According to ML-DFT-r2SCAN, a crystalline Nb3MoN4 electrode on amorphous ZrO2 (remark: a learned potential made the glass) has a unrelaxed work of separation of 2.3 J/m². At the ML-DFT-r2SCAN level, a crystalline NiMo electrode on amorphous HfO2, with 4.5 interfacial O atoms per nm² (remark: a learned potential made the glass) shows a unrelaxed work of separation of 2.9 J/m². According to ML-DFT-r2SCAN, a crystalline NbZrC2 electrode on amorphous ZrO2 (remark: a learned potential made the glass) has a unrelaxed work of separation of 1.9 J/m². At the ML-DFT-r2SCAN level, a crystalline Ru electrode on amorphous SiO2 (remark: a learned potential made the glass) shows a unrelaxed work of separation of 0.7 J/m². At the ML-DFT-r2SCAN level, a crystalline SiC electrode on amorphous ZrO2, with 4.5 interfacial O atoms per nm² (remark: a learned potential made the glass) shows a unrelaxed work of separation of 3.8 J/m². At the ML-DFT-r2SCAN level, a Ga3Cr electrode on amorphous Al2O3 (remark: a learned potential made the glass) shows a unrelaxed work of separation of 0.7 J/m². At the ML-DFT-r2SCAN level, a crystalline Ta3HfN4 electrode on amorphous HfSiO4 (remark: a learned potential made the glass) shows a unrelaxed work of separation of 0.7 J/m². At the ML-DFT-r2SCAN level, a BaC electrode on amorphous ZrO2 (remark: a learned potential made the glass) shows a unrelaxed work of separation of 2.5 J/m².